# Approximate values from a learned model for real and hypothetical materials (not first-principles results)

Within ML-r2SCAN+rVV10, amorphous Zn67Sb25Al8 oxide (remark: a learned potential made the glass) is found to have a Young's modulus of 99 GPa.
Within ML-r²SCAN, amorphous W$_{82}$Al$_{12}$N$_6$ (remark: a learned potential made the glass; the modulus is about 15% above a fully relaxed glass's) is found to have a Young's modulus of 223 GPa.
amorphous In77Ga15Mg8 oxide was studied in ML-r2SCAN+rVV10 (remark: a learned potential made the glass), where its Young's modulus equals 111 GPa.
Within ML-r2SCAN+rVV10, amorphous As$_{28}$Te$_{72}$ (remark: a learned potential made the glass) is found to have a Young's modulus of 19 GPa.
amorphous Ge84Zr10La6 oxide was studied in ML-r2SCAN+rVV10 (remark: a learned potential made the glass), where its Young's modulus equals 55 GPa.
Within ML-r2SCAN+rVV10, amorphous B65C25H10 at 1.821 g/cm³ (remark: a learned potential made the glass) is found to have a Young's modulus of 185 GPa.
Within ML-r²SCAN, amorphous Ni$_{31}$N$_{31}$Ta$_{32}$B$_6$ (remark: a learned potential made the glass; the modulus is about 15% above a fully relaxed glass's) is found to have a Young's modulus of 172 GPa.
amorphous Ni64H36 at 2.139 g/cm³ was studied in ML-r2SCAN+rVV10 (remark: a learned potential made the glass), where its Young's modulus equals 131 GPa.
Within ML-r2SCAN+rVV10, amorphous Ge$_4$Te$_{74}$Se$_{22}$ (remark: a learned potential made the glass) is found to have a Young's modulus of 18 GPa.
amorphous 61HfO$_2$–22SiO$_2$–17ZrO$_2$ (mol%) was studied in ML-r2SCAN+rVV10 (remark: a learned potential made the glass), where its Young's modulus equals 125 GPa.
amorphous 66.7ZrO$_2$–26.7Ta$_2$O$_5$–6.7Y$_2$O$_3$ (mol%) was studied in ML-r2SCAN+rVV10 (remark: a learned potential made the glass), where its Young's modulus equals 118 GPa.
amorphous 55.1WO$_3$–28.3La$_2$O$_3$–16.7Al$_2$O$_3$ (mol%) was studied in ML-r2SCAN+rVV10 (remark: a learned potential made the glass), where its Young's modulus equals 62 GPa.